Rough figures, taken from calculations and perturbed at random.

The approximate hybrid DFT (HSE06) result for the migration barrier E_m in the [1 0 0] direction of Fᵢ diffusion in hafnium dioxide (Pca2₁, polar orthorhombic, -1 charge state) is about 0.82 eV.
For a system consisting of sample 17 of the contact of amorphous Ti₀.₅₀Si₀.₅₀ on silicon with Si replaced by As at plane 5, site 1 (4 Si neighbours), the approximate HSE06 + SOC change in n-type Schottky barrier height is about -0.96 eV.
Result for N in place of As at the interface of In0.25Ga0.75As on GaAs(001) (1.56×10¹⁴ per cm²), approximate DFT (r2SCAN) level, dopant energy at the interface relative to that in bulk In₀.₂₅Ga₀.₇₅As: 0.07 eV.
For the interface between crystalline Ta₃MoN₄ and a-HfO₂, with 7 interfacial O atoms per nm² (remark: a learned potential made the glass; doubtful), the approximate r2SCAN with HSE06 band edges Φ_Bp is 3.05 eV.
Going by approximate HSE06 + SOC, the valence band discontinuity ΔE_v (positive if higher in GaAs₀.₈₇₅P₀.₁₂₅) for a GaAs₁₋ₓPₓ (x = 0.125)/In₀.₃₁₂₅Al₀.₆₈₇₅As₀.₃₁₂₅P₀.₆₈₇₅ heterostructure grown on GaAs(001) should be about 0.62 eV.
This section concerns an InₓGa₁₋ₓP (x = 0.5625)/InₓAl₁₋ₓAs (x = 0.4375) heterostructure grown on InP(001), whose valence band discontinuity ΔE_v (positive if higher in In₀.₅₆₂₅Ga₀.₄₃₇₅P) in approximate HSE06 + SOC is 0.0 eV.
This section concerns Mg on Hf's site next to Y on Hf's site in monoclinic HfO2 (P21/c), whose association energy (neutral pair from neutral constituents, positive means attraction) in approximate hybrid DFT (HSE06) is 1.18 eV.
The approximate r2SCAN+rVV10 with HSE06 band edges result for the Φ_Bp of a P4₂/mnm TaO₂ (100) contact to C2/c BiO₂ (100) (remark: this method failed a lab check: a barrier's change between two metals on one substrate) is about 0.83 eV.
We report the approximate r2SCAN+rVV10 with HSE06 band edges conduction band discontinuity ΔE_c (positive if higher in BiBrTe) for BiBrTe on MgAl2Se4 as -1.0 eV.
Approximate DFT (r2SCAN) energy of segregation from the silicon interior to the interface for substitutional N on Ge or Si sites at the Si₀.₇₅Ge₀.₂₅/Si(001) interface (0.84×10¹⁴ cm⁻²) (remark: another sort of site lies lower; the alloy is an ordered stand-in; a nearly equal site gives another shift): about -0.13 eV.
The table lists the approximate hybrid DFT (HSE06) energy at the Ga site in bulk In₀.₅Ga₀.₅P relative to the main interface site for Ga- or In-site Mn at the In₀.₅Ga₀.₅P-on-GaAs(001) interface (1.56×10¹⁴ cm⁻²) as 0.10 eV.
Approximate DFT (r2SCAN) | vacancy-assisted diffusion of substitutional tantalum on nickel sites in nickel (Fm3̄m, fcc) | activation energy of the diffusion coefficient | 2.44 eV
Evaluating the site energy w.r.t. the main interface site (substitutional, bulk-like Si) for the Ge/Si(111) heterostructure with an interfacial Ge or Si atom replaced by Zn (1.95×10¹⁴ cm⁻²) with approximate hybrid DFT (HSE06) gives 0.91 eV.
Within the approximate DFT (r2SCAN) approximation, the lowest obtained energy ΔE_min at 4.49 Å defect spacing and charge +2, measured from the closest-pair configuration for the complex formed by an aluminum dopant on an yttrium site and the oxygen vacancy in cubic yttrium(III) oxide takes the value about 1.4 eV.
